Neural-network predictions (not calculations)

melt-quenched amorphous SiO2-Li2O-P2O5 (molar ratio 78.8:10.9:10.3) / ML-r²SCAN with HSE06's shift (remark: a learned potential made the glass; this method failed a lab check) / predicted E_g (Tauc): 7.45 eV